Properties predicted by machine learning for real and hypothetical materials (not calculations)

With ML-r²SCAN, we obtain for monoclinic AsCoP (space group P21/c, no. 14) a direction-averaged phonon thermal conductivity of the isotopically pure crystal at 300 K from the Boltzmann transport equation with r2SCAN of 36 W/(m·K). Calculations on hexagonal FeGaLa3Mn3Se10 (space group P63, no. 173) with ML-r²SCAN yield an effective hole mass of 3.2 mₑ. With ML-HSE06, we obtain for monoclinic Te5Zn6 (space group C2/m, no. 12) a predicted bandgap energy of 1.1 eV. With ML-r²SCAN, we obtain for orthorhombic Ag2Al3Sr3 (010) (space group Cmcm, no. 63) a WF of 2.5 eV. Calculations on a neutral N vacancy in Li10N3At (space group P-6m2) (N-rich) with ML-r²SCAN yield a formation enthalpy of 3.1 eV. With ML-r²SCAN+rVV10, we obtain for non-crystalline Si14.3Nb12.3B4.3Na2.3O66.8 (remark: a learned potential made the glass) a density of 3.0 g/cm3. Calculations on triclinic calcium pyrovanadate (space group P-1, no. 2) with ML-r²SCAN+U and HSE06 yield a static dielectric constant ε_0 of 12. With ML-r²SCAN with HSE06 band edges, we obtain for the PtGa2/Si(111) contact (remark: this method failed a lab check) an n-type Schottky barrier of 0.7 eV. With ML-r²SCAN+rVV10 with HSE06 band edges, we obtain for Mg(0001) in contact with Ga2O3(01−12) (corundum type) an n-type Schottky barrier of 0.3 eV. With ML-r²SCAN+rVV10, we obtain for FeInIrS5 (space group C2/m) an effective hole mass of 1.4 mₑ. Calculations on non-crystalline Al13.9Hf12.1Zr9.6O64.3 with ML-r²SCAN+rVV10 (remark: a learned potential made the glass) yield a density of 6.3 g/cm3. With ML-r²SCAN, we obtain for a-ZrO2 with an OsNb metal gate (remark: a learned potential made the glass; this method failed a lab check) a WF_eff of 4.0 eV. Calculations on amorphous La50Se50 oxynitride with 10% N with an ML model of a learned potential yield a density of 5.0 g/cm3. With ML-r²SCAN, we obtain for triclinic Ge2N2O (11-1) (space group P-1, no. 2) a γ_surf of 1.4 J m⁻². With ML-r²SCAN+U and HSE06, we obtain for rhombohedral GeMnO6Ti2 (space group R3, no. 146) an ε_∞ of 5.8. With ML-r²SCAN, we obtain for tetragonal N2SrTi (001) (space group P4/nmm, no. 129) a valence band maximum below the vacuum level of 2.6 eV. Calculations on Al₂O₃-La₂O₃-SiO₂ glass (molar ratio 38.2:24.4:37.4) with ML-HSE06 (remark: a learned potential made the glass) yield a predicted E_g (with band tails) of 5.5 eV. Calculations on the NbGa3/Ge(110) contact with ML-r²SCAN yield an energy per unit interface area of 1.1 J m⁻². With an ML model of a learned potential, we obtain for non-crystalline GaSiS (atomic ratio Ga:Si:S = 9:20:71) a density of 1.9 g/cm3. With ML-r²SCAN, we obtain for the TiIr3/F-terminated diamond(110) contact an energy per unit interface area of -2.5 J m⁻². Calculations on a t-HfO2(100)/α-Ge3N4(10-10) heterostructure with ML-r²SCAN+rVV10 with HSE06 band edges yield a valence band offset (HfO2 relative to Ge3N4) of -1.8 eV. Calculations on amorphous Ag44Zr37Ti19 oxide with ML-r²SCAN (remark: a learned potential made the glass) yield a static dielectric constant of 23. Calculations on non-crystalline Si–Mg–O–N (25.8 at.% Si, 13.9 at.% Mg, 50.1 at.% O and 10.3 at.% N) with ML-r²SCAN (remark: a learned potential made the glass) yield a formation energy E_f of -2.6 eV/atom. With ML-r²SCAN+rVV10, we obtain for the (0001) surface of RbPa3O8 (space group R-3m) a valence band maximum below the vacuum level of 3.3 eV. Calculations on a cubic K2O(111)/cubic AlP(100) heterostructure with ML-r²SCAN+rVV10 with HSE06 band edges yield a valence band offset (K2O relative to AlP) of 0.7 eV. Calculations on In(101) in contact with FeB-structured ZrSi(210) with ML-r²SCAN+rVV10 (remark: this method failed a lab check) yield an interface separation energy of 1.6 J m⁻². With ML-HSE06, we obtain for orthorhombic Ba3N4W (space group Pnma, no. 62) a predicted bandgap energy of 3.0 eV. Calculations on the amorphous SiO2/HfO2 interface modified by an oxide layer of 75 at.% W and 25 at.% Sr on a cation basis with ML-r²SCAN (remark: a learned potential made the glass; this method failed a lab check; the HfO2 is largely crystalline) yield a Vth change of -0.50 V. With ML-r²SCAN+rVV10, we obtain for tetragonal As4Ga2HgSi (space group I-42m, no. 121) an elastic shear modulus of 41 GPa. Calculations on hexagonal Co2Fe5Ni (11-21) (space group P-6m2, no. 187) with ML-r²SCAN yield a WF of 4.6 eV. With ML-r²SCAN, we obtain for LuNdO3 (space group C2) (remark: without LO-TO splitting) a highest phonon wavenumber at q = 0 (without LO–TO splitting) of 586 cm⁻¹. Calculations on rhombohedral InSn6Te8 (space group R-3, no. 148) with ML-r²SCAN+rVV10 yield a predicted bandgap energy of 0.0 eV.